## intermetallic YBe39In2 (space group Fm-3c, No. 226)
ML-DFT (r2SCAN) results
hydrostatic bulk modulus: 114 GPa

## Si9Cl11GaO2S (space group P-1)
ML-r2SCAN+rVV10 results
hydrostatic bulk modulus: 10 GPa

## Ca2Co2Ge2C (space group C2/m, No. 12)
ML-DFT (r2SCAN) results
hydrostatic bulk modulus: 77 GPa

## intermetallic Fe4CrGa2 (space group R-3m, No. 166)
ML-DFT (r2SCAN) results
hydrostatic bulk modulus: 129 GPa

## intermetallic Ca6Ir7Al16 (space group Fm-3m, No. 225)
ML-DFT (r2SCAN) results
hydrostatic bulk modulus: 121 GPa

## GeSiOI (space group P4/mmm)
ML-DFT (r2SCAN) results
hydrostatic bulk modulus: 24 GPa

## Sr2Co(OH)6 (space group P21/c, No. 14)
ML-r2SCAN+U results
hydrostatic bulk modulus: 58 GPa

## Sc4RhZn2Ag (space group R-3m)
ML-DFT (r2SCAN) results
hydrostatic bulk modulus: 96 GPa

## Hf13O24 (hafnium oxide) (space group P-1, No. 2)
ML-DFT (r2SCAN) results
hydrostatic bulk modulus: 196 GPa

## intermetallic Sc3InRu2 (space group P-3m1, No. 164)
ML-DFT (r2SCAN) results
hydrostatic bulk modulus: 122 GPa

## Ca6In8As9Pt24 (space group P2/m, No. 10)
ML-DFT (r2SCAN) results
hydrostatic bulk modulus: 131 GPa

## intermetallic Ba2Ni (space group C2/m, No. 12)
ML-r2SCAN+rVV10 results
hydrostatic bulk modulus: 9 GPa